Rough figures, taken from calculations and perturbed at random

InGaZnO4 (P2/m), Ga vacancy, an ordered alloy by approximate HSE06 hybrid DFT (remark: the host may rearrange around v_Ga(0); v_Ga can rearrange into a lower defect) -> transition level ε(0/3-) measured from the VBM 1.68 eV
2H-molybdenum(IV) sulfide, F$_\text{S}$–C$_\text{S}$ pair by approximate HSE06 hybrid DFT (remark: at or just beyond a band edge in HSE06) -> transition level ε(+/0) measured from the VBM 0.02 eV
monoclinic hafnium dioxide (No. 14), Sn$_\text{Hf}$–C$_\text{O}$ pair by approximate HSE06 hybrid DFT -> transition level ε(4+/2+) measured from the VBM 2.16 eV
sinoite (disilicon dinitride oxide), Va$_\text{N}$ defect by approximate HSE06 hybrid DFT (remark: v_N(0) can rearrange into a lower defect; v_N can rearrange into a lower defect) -> transition level ε(0/-) measured from the VBM 3.97 eV
wurtzite gallium(III) nitride (No. 186), F$_\text{i}$–Va$_\text{Ga}$ pair by approximate HSE06 hybrid DFT (remark: v_Ga–F_i(0) can rearrange into a lower defect; v_Ga–F_i can rearrange into a lower defect) -> transition level ε(0/-) measured from the VBM 1.23 eV
alpha-aluminium oxide (No. 167), Mg$_\text{Al}$–Ge$_\text{Al}$ pair by approximate HSE06 hybrid DFT -> transition level ε(0/2-) measured from the VBM 6.14 eV
cubic scandium(III) oxide, N$_\text{O}$–Al$_\text{Sc}$ pair by approximate HSE06 hybrid DFT (remark: Al_Sc–N_O(+5) can rearrange into a lower defect; the host may rearrange around Al_Sc–N_O(+5)) -> transition level ε(5+/4+) measured from the VBM 0.35 eV
wurtzite aluminum nitride, Zr$_\text{Al}$–Be$_\text{Al}$ pair by approximate HSE06 hybrid DFT (remark: at or just beyond a band edge in HSE06) -> transition level ε(-/2-) measured from the VBM 5.83 eV